Values estimated by a neural network for possibly hypothetical materials (not first-principles results).

We ran ML-r2SCAN on a neutral missing Mn atom (v_Mn) in AuMnZn₂ [P-1] (under manganese-rich conditions) and found that its E_f is 0.7 eV. We ran ML-r2SCAN on a neutral O vacancy in BaIn2Si3O10 [P21/m] (O-rich) and found that its E_f is 5.2 eV. When a neutral missing Mn atom (v_Mn) in CsMnSe₃Y [Cmcm] (under manganese-rich conditions) is calculated with ML-r2SCAN, the E_f is 2.8 eV. When a neutral missing Ca atom (v_Ca) in Ca₃O₇Po₂ [Cmc2₁] (under calcium-rich conditions) is calculated with ML-r2SCAN, the E_f is 7.5 eV.